Properties predicted by machine learning for possibly hypothetical materials (not simulated directly):

monolayer GaSe on VS2 by ML-r2SCAN+rVV10 with HSE06 band edges (remark: this method failed a lab check) -> electron barrier height 2.1 eV
trigonal Au2Al7(0001) (P-3m1, no. 164) by ML-RPBE -> Cl adsorption energy (RPBE) -0.9 eV
Pd(001) in contact with GeO2(100) (rutile type) by ML-r2SCAN+rVV10 with HSE06 band edges -> electron barrier height 0.0 eV
Co79Y12P9 metallic glass by ML-r²SCAN (remark: a learned potential made the glass) -> gravimetric density 7.6 g/cm3
trigonal Ti2NbSe6(10-11) (P-31m, no. 162) by ML-RPBE -> C adsorption energy (RPBE) 3.9 eV
ZnVSi2O6 (P-1), at 300 K by ML-r2SCAN+U -> κ_lat without phonon-isotope scattering 5 W m-1 K-1
monoclinic La2ZnSi(10-1) (P2_1/m, no. 11) by ML-r²SCAN -> γ_surf 0.7 J/m^2
monoclinic InMo2N3 (P2_1, no. 4) by ML-r²SCAN -> αV/3 at 300 K 6 ppm/°C
monoclinic RbSeO2F (Cm, no. 8) by ML-r²SCAN -> effective mass of electrons 1.3 mₑ
InSe(0001) [P6_3/mmc]/tetragonal BiOBr(001) junction by ML-r2SCAN+rVV10 with HSE06 band edges -> barrier height for holes going from InSe to BiOBr 2.2 eV
amorphous 72Ta2O5·28La2O3 by ML-r2SCAN+rVV10 (remark: a learned potential made the glass) -> elastic modulus (E) 86 GPa
orthorhombic BaCu2AlSe4(110) (I222, no. 23) by ML-r2SCAN+rVV10 -> γ_surf 0.5 J/m^2
orthorhombic Li2HfSe2S (Immm, no. 71) by ML-r²SCAN -> effective hole mass 0.5 mₑ
orthorhombic GeSn2S5 (Pnma, no. 62) by ML-DD-RSH-CAM with spin-orbit coupling -> predicted bandgap energy 1.4 eV
amorphous 61.7Al2O3·26.1ZrO2·12.2B2O3 by ML-r2SCAN+rVV10 (remark: a learned potential made the glass) -> gravimetric density 3.5 g/cm3
orthorhombic PdSn(NH3)4Cl6 (Cmce, no. 64) by ML-r2SCAN+rVV10 -> effective hole mass 4 mₑ
tetragonal K3MnH5 (I4/mcm, no. 140) by ML-r²SCAN -> r2SCAN high-frequency relative permittivity 2.9
hexagonal ZrNi3(10-10)/tetragonal Mo2N(100) interface by ML-r2SCAN+rVV10 (remark: this method failed a lab check) -> work of interfacial separation 3.8 J/m^2
orthorhombic LaRuIn4(010) (Cmcm, no. 63) by ML-r²SCAN -> E_vac − EF 4.0 eV
Al0.6875Ga0.3125N/In0.0625Al0.4375Ga0.5N on Cd0.0625Zn0.9375O(0001) by ML-HSE06 with spin–orbit coupling (remark: this method failed a lab check) -> barrier height for holes going from Al0.6875Ga0.3125N to In0.0625Al0.4375Ga0.5N -0.1 eV
InP0.9375Sb0.0625/Hg0.4375Cd0.5625S interface (substrate: InP(001)) by ML-HSE06 with spin–orbit coupling (remark: this method failed a lab check) -> barrier height for holes going from InP0.9375Sb0.0625 to Hg0.4375Cd0.5625S 0.7 eV
C4H4CdN6S4 (C2/c) by ML-r2SCAN+rVV10 -> effective hole mass 7 mₑ
triclinic Ca2MgZnCu3Si (P-1, no. 2) by ML-r²SCAN -> ΔEf -0.2 eV/atom
ZrPd3 on 4H-SiC(0001) by ML-r²SCAN -> interfacial energy per unit area (γ_int) 1.6 J/m^2